Values estimated by a neural network.

formula & space group & case & theory & remark & result \\
\hline
CdCsLuTe$_3$ & Cmcm & tellurium vacancy defect & ML-r²SCAN+rVV10 with HSE06 band edges & further charges may be stable & acceptor ionization energy (0/−1) 1.88 eV \\
cubic BeS(110) covered by TaN(11-20) [P-62m] & - & - & ML-r²SCAN+rVV10 & this method failed a lab check & interface separation energy 0.52 J m⁻² \\
Mg$_3$Ti in contact with amorphous HfO$_2$ & - & - & ML-r²SCAN & a learned potential made the glass & unrelaxed work of separation 2.04 J m⁻² \\
La2ReO5 & I4/m & at 300 K & ML-r²SCAN & - & lattice thermal conductivity without isotope scattering 6.1 W/(m·K) \\
fcc Cu & - & dilute limit of Sc doping & ML-r²SCAN & - & heat of solution with respect to the pure elemental solute 0.03 eV \\
B$_6$C$_{10}$Sc$_3$Ti$_6$V$_3$ & R-3m & - & ML-r²SCAN & - & G 205 GPa \\
amorphous SiO2/HfO2 with an oxide layer of Sr, at 10.9×10¹⁴ cations/cm² & - & - & ML-r²SCAN & a learned potential made the glass; this method failed a lab check; the HfO2 is largely crystalline & V$_{th}$ shift -1.148 V \\
InMg$_{14}$MnSnZn$_2$ & P2$_1$/m & (021) surface plane & ML-r²SCAN & - & workfunction 3.72 eV \\
La$_4$O$_7$Pt & P-1 & - & ML-r²SCAN & - & K$_0$ 128 GPa \\
tetragonal V$_5$Si$_3$(100) covered by orthorhombic NiGe(001) & - & - & ML-r²SCAN+rVV10 & this method failed a lab check & interface separation energy 3.78 J m⁻² \\
melt-quenched amorphous Ga–Ge–Se (27 at.% Ga, 44 at.% Ge and 29 at.% Se) & - & - & ML-r²SCAN+D3 & a learned potential made the glass & ΔE$_{form}$ -0.27 eV atom⁻¹ \\
FeLa$_2$Te$_4$ & C2/m & - & ML-HSEsol & - & predicted band gap 1.27 eV \\
As$_4$H$_3$KO$_{12}$ & P1 & (011) surface plane & ML-r²SCAN & - & IP 7.64 eV \\
BrIMg & Cmc2$_1$ & (110) surface plane & ML-r²SCAN+rVV10 & - & specific surface energy 0.24 J m⁻² \\
ZnPd in contact with amorphous ZrO$_2$ & - & - & ML-r²SCAN & a learned potential made the glass & unrelaxed work of separation 1.04 J m⁻² \\
Ti(0001)/GeS monolayer & - & - & ML-r²SCAN+rVV10 & - & unrelaxed work of separation W$_{sep}$ 5.53 J m⁻² \\
AgLiMgS$_4$Si & Pc & - & ML-r²SCAN & - & average electron effective mass 0.35 m0 \\
AgCuHgSe$_4$Si & I-4 & mercury vacancy defect, under the most favorable growth conditions for the defect & ML-r²SCAN with HSE06 band edges & further charges may be stable & defect formation energy with E$_F$ halfway between the VBM and CBM 1.14 eV \\
CoI$_6$MnTl$_2$ & P-1 & - & ML-r²SCAN+U & - & hole effective mass 1.19 m0 \\
Cr(100)/BiOI monolayer & - & - & ML-r²SCAN+rVV10 & - & unrelaxed work of separation W$_{sep}$ 1.43 J m⁻² \\
Ag2FeBr5 & P-4n2 & - & ML-r²SCAN+U and HSE06 & - & static k value 6.38 \\
HfP$_2$S$_6$ & R3 & - & ML-r²SCAN and r²SCAN+rVV10 & - & static k value 8.9 \\
AgNpO$_3$–Na$_{0.5}$K$_{0.5}$SbO$_3$ heterointerface grown on PrScO$_3$(001) & - & - & an ML model of a dielectric-dependent hybrid+SOC & this method failed a lab check & valence band step from K$_{0.5}$Na$_{0.5}$SbO$_3$ to AgNpO$_3$ 0.93 eV \\
Ca$_6$O$_8$Zr & Fm-3m & (100) surface plane & ML-r²SCAN & - & specific surface energy 0.81 J m⁻² \\